About these data: all values are estimated by a machine-learned model of the named method and are neither calculated nor measured. Some random noise has been added.

The entry for a single vanadium interstitial at the interface that silicon (001) forms with MgIn (relaxed from COD 1538230) (remark: an idealized interface) records the ML-predicted r²SCAN bulk-to-interface transfer energy (dopant energy at the best interface site minus that in the semiconductor) as -1.3 eV.
Within the ML-predicted r²SCAN approximation, the dopant segregation energy (best interface site relative to the semiconductor interior, negative if the interface is preferred) for S occupying one Si site at the boundary between silicon (001) and a film of lanthanum oxide (remark: an idealized interface; a learned potential made the glass) takes the value about -0.7 eV.
For a system consisting of the Zn_i defect at the interface of silicon (110) with an overlayer of palladium (fcc) (remark: an idealized interface), the ML-predicted r²SCAN interfacial dopant segregation energy is -2.22 eV.
The value we adopt for the ML-predicted r²SCAN segregation energy (best interface site versus semiconductor bulk, negative values favour pile-up) of B occupying one Ge site in the interfacial region of tin/germanium (001) (remark: an idealized interface) is -0.33 eV.
For a single B interstitial at the boundary between silicon (111) and a film of YGa$_{2}$ (remark: an idealized interface), ML-predicted r²SCAN gives the interfacial dopant segregation energy as -3.32 eV.
ML-predicted r²SCAN | Ga on a host lattice site at the boundary between SiGe (001) and a film of iron tetraboride (remark: an idealized interface) | segregation energy (final minus initial energy as the dopant leaves the semiconductor interior for the best interface site) | -0.7 eV
Note that the ML-predicted r²SCAN interface segregation energy (lowest-energy interface site minus semiconductor bulk site) for the hafnium oxide/Si$_{3}$Ge (001) heterointerface hosting an interstitial Nb atom (remark: an idealized interface; a learned potential made the glass) is about -1.0 eV.
When an extra N atom between lattice sites at the plane of contact between tungsten (bcc) and silicon (111) (remark: an idealized interface) is treated with ML-predicted r²SCAN, the dopant segregation energy (positive if the dopant prefers the semiconductor interior to every interface site) is about -1.7 eV.
The ML-predicted r²SCAN interfacial dopant segregation energy for Fe at an interstitial site sitting between the RhSn film and the silicon (111) surface (remark: an idealized interface) is -2.7 eV.
The ML-predicted r²SCAN segregation energy (best interface site versus semiconductor bulk, negative values favour pile-up) for the Hf$_{2}$Ga$_{3}$/germanium (111) interface with an interstitial Nb atom (remark: an idealized interface) is about -3.4 eV.
For the bulk-to-interface segregation energy of one Zr atom in an interstitial position at the plane of contact between Nb$_{4}$N$_{5}$ and silicon (001) (remark: an idealized interface), ML-predicted r²SCAN yields about -3.57 eV.
According to ML-predicted r²SCAN, the interfacial dopant segregation energy for the Mo interstitial at the interface of silicon (001) with an overlayer of Ga$_{0.7}$La$_{0.3}$O$_{1.5}$ (remark: an idealized interface; a learned potential made the glass) equals 0.1 eV.
The ML-predicted r²SCAN result for the interfacial segregation energy of a single In atom replacing Si where Zr$_{5}$Ge$_{3}$ meets silicon (001) (remark: an idealized interface) is -2.5 eV.
Within ML-predicted r²SCAN, the bulk-to-interface transfer energy (dopant energy at the best interface site minus that in the semiconductor) for an interface between Rh$_{2}$Sb and silicon (110) containing an interstitial Nb atom (remark: an idealized interface) comes to -2.40 eV.
The entry for the Ga$_{0.9}$Al$_{0.1}$O$_{1.5}$/silicon (001) interface with interstitial Fe (remark: an idealized interface; a learned potential made the glass) records the ML-predicted r²SCAN segregation energy (best interface site versus semiconductor bulk, negative values favour pile-up) as -0.4 eV.
Using ML-predicted r²SCAN, we find that the interfacial segregation energy for substitutional Te at the boundary between silicon (110) and a film of tin (remark: an idealized interface) is -1.66 eV.
In this work, the segregation energy per atom (most stable interface position minus a position inside the semiconductor) for the RuZn$_{3}$/silicon (001) heterointerface hosting the W_i defect (remark: an idealized interface) at the ML-predicted r²SCAN level is -2.6 eV.
Modelling Bi substituting for Si located at the silicon (111)/strontium boundary (remark: an idealized interface) with ML-predicted r²SCAN, one finds that the segregation energy per dopant atom is about -1.15 eV.
